Machine-learning estimates, not calculations

* 4H-SiC, single Pd atom replacing C as a nearest neighbour of a single Ge atom replacing Si: estimated HSE06 pair binding energy (Ge_Si(0) + Pd_C(+2) → Ge_Si–Pd_C(+2)) 0.19 eV
* monoclinic HfO2 (space group P21/c), interstitial H paired with an extra, interstitial Ni atom: surrogate HSE06 binding energy of the neutral pair 1.55 eV